# Neural-network predictions for possibly hypothetical materials

Y9In5Cu17Ru6 in P4/mmm by ML-r²SCAN -> ν 0.32
Mg3Ir2Ga in P4/mmm by ML-r²SCAN -> elastic constant C66 76 GPa
orthorhombic calcium orthogermanate in Pbam, No. 55 by ML-r²SCAN -> widest phononic band gap 1 cm-1
interface between VPt3 and InAs(100) by ML-r2SCAN with HSE06 band edges (remark: this method failed a lab check) -> p-SBH 0.5 eV
monoclinic La4Rh2Ag5 in P2/m, No. 10, neutral La vacancy, La-rich growth conditions by ML-r²SCAN -> change in total magnetization 0.0 μ_B
trigonal Sc4GeO3 in P3m1, No. 156 by ML-r²SCAN -> Debye velocity 4.5 km/s
monoclinic Na4Li2ZrScSbO9 in P2_1/c, No. 14 by ML-r²SCAN -> valence-band density-of-states effective mass 7 mₑ
tetragonal Zr2Ru3Mg in P4/mmm, No. 123 by ML-r²SCAN -> mean ε2 over 800–2500 nm (interband only, no Drude term) 19
Zn4Cu2C3 in P-3m1 by ML-r²SCAN -> net magnetization 0.00 Bohr magnetons per atom
orthorhombic Ga3Te3I in Pnma, No. 62 by ML-r2SCAN+rVV10 -> conduction-band density-of-states effective mass 0.8 mₑ
cubic Pr7Cu3Ni3Pt3 in P2_13, No. 198 by ML-r²SCAN -> solar absorptance of an opaque sample 41 %
monoclinic K3LiIrO4 in C2/c, No. 15 by ML-r²SCAN -> energy separation to the next valence band of the same spin 0.00 eV